Machine-learning estimates, not calculations

magnesium diboride (10-11) on top of tungsten disilicide (001)
functional: estimated r2SCAN+rVV10
work of separation W_sep: 2.73 J/m^2

LiTl(111) on top of hexagonal lanthanum(0001)
functional: estimated r2SCAN+rVV10
work of separation W_sep: 1.7 J/m^2

magnesium(10-11) on top of BaMg2P2(0001)
functional: estimated r2SCAN+rVV10
remark: this method failed a lab check: work of separation
work of separation W_sep: 0.76 J/m^2

Ti3B4(001) on top of silver indium sulfide (101)
functional: estimated r2SCAN+rVV10
remark: this method failed a lab check: work of separation
work of separation W_sep: 2.23 J/m^2

rhodium(III) oxide (001) on top of rubidium iodide (110)
functional: estimated r2SCAN+rVV10
work of separation W_sep: 1.02 J/m^2

tantalum(100) on top of ruthenium diantimonide (101)
functional: estimated r2SCAN+rVV10
remark: this method failed a lab check: work of separation
work of separation W_sep: 3.53 J/m^2

niobium phosphide (001) on top of tetrairon nitride (100)
functional: estimated r2SCAN+rVV10
work of separation W_sep: 4.47 J/m^2

ilmenite-type magnesium titanate (10−14)–cobalt aluminide (110) interface
functional: estimated r2SCAN+rVV10
remark: this method failed a lab check: a work of adhesion's change between two substrates
work of separation W_sep: 1.3 J/m^2

zinc(10-10) on top of Co2AlSi2(01-11)
functional: estimated r2SCAN+rVV10
work of separation W_sep: 2.01 J/m^2

NbPd3(001) on top of titanium carbide (100)
functional: estimated r2SCAN+rVV10
work of separation W_sep: 3.3 J/m^2

P6/mmm LaZn5(10-10) on Pbam Ti9Se2(010)
functional: estimated r2SCAN+rVV10
work of separation W_sep: 2.03 J/m^2

niobium diantimonide (20-1) on top of nickel nitride (10-11)
functional: estimated r2SCAN+rVV10
work of separation W_sep: 3.08 J/m^2

Pa-3 PdSb2(100) on F-43m BP(100)
functional: estimated r2SCAN+rVV10
remark: this method failed a lab check: work of separation
work of separation W_sep: 2.21 J/m^2

ScPt(110) on top of zinc thioaluminate (110)
functional: estimated r2SCAN+rVV10
remark: this method failed a lab check: work of separation
work of separation W_sep: 1.26 J/m^2

vanadium nitride (100) on top of SrMg(100)
functional: estimated r2SCAN+rVV10
work of separation W_sep: 1.53 J/m^2

Ag2BaSnS4(010) on top of silver copper sulfide (010)
functional: estimated r2SCAN+rVV10
work of separation W_sep: 0.74 J/m^2

yttrium tantalate (001) on top of K2Pt(110)
functional: estimated r2SCAN+rVV10
work of separation W_sep: 0.82 J/m^2

R-3 ZnGeO3(0001) on Fm-3m PbS(111)
functional: estimated r2SCAN+rVV10
work of separation W_sep: 0.58 J/m^2

Si-terminated W5Si3-type pentatungsten trisilicide (110)–CuPd(110) interface
functional: estimated r2SCAN+rVV10
remark: this method has passed no lab check, and failed one on pairs that react
work of separation W_sep: 3.57 J/m^2

digallium pentatelluride (100) on top of hexagonal cadmium sulfide (10-10)
functional: estimated r2SCAN+rVV10
work of separation W_sep: 0.36 J/m^2

Pnma CaSnO3(100) on Pa-3 PtP2(110)
functional: estimated r2SCAN+rVV10
work of separation W_sep: 2.4 J/m^2

potassium tetrafluoroaluminate (001) on top of Sr4As2O(001)
functional: estimated r2SCAN+rVV10
work of separation W_sep: 0.49 J/m^2

Nb5Te4(100) on top of Sc3InN(110)
functional: estimated r2SCAN+rVV10
work of separation W_sep: 1.08 J/m^2

LaMg3(100) on top of rhodium silicide (100)
functional: estimated r2SCAN+rVV10
work of separation W_sep: 2.5 J/m^2

TmIn3(111) on top of niobium carbide (100)
functional: estimated r2SCAN+rVV10
work of separation W_sep: 1.61 J/m^2

ditantalum silicide (211) on top of diiron boride (211)
functional: estimated r2SCAN+rVV10
work of separation W_sep: 4.51 J/m^2

tantalum diboride (10-12) on top of tin telluride (110)
functional: estimated r2SCAN+rVV10
remark: this method failed a lab check: work of separation
work of separation W_sep: 1.72 J/m^2

LaRh2(111) on top of V3S(101)
functional: estimated r2SCAN+rVV10
work of separation W_sep: 2.86 J/m^2

scandium monosilicide (010) on top of TiP2S6(100)
functional: estimated r2SCAN+rVV10
remark: this method failed a lab check: work of separation
work of separation W_sep: 1.35 J/m^2

aluminum(110) on top of titanium ditelluride (0001)
functional: estimated r2SCAN+rVV10
work of separation W_sep: 0.69 J/m^2

Co2MnGa(110) on top of LaMg(111)
functional: estimated r2SCAN+rVV10
work of separation W_sep: 2.59 J/m^2

Ti3AlC(100) on top of barium hydride chloride (001)
functional: estimated r2SCAN+rVV10
remark: this method failed a lab check: work of separation
work of separation W_sep: 0.95 J/m^2